Estimates, from a fitted model

# ML-estimated elastic constant C11 [GPa]
Mn0.8Cu0.2B1.97 (P6/mmm) | 478
CeCd2 | 84
Co0.4Ir0.6 | 457
P0.2Mo0.8O2 | 317
SiTeO4 | 136
CaLu2Al2Ag2S8 | 102
Mg0.3TlCd0.7F3 | 96
LiEuF3 | 129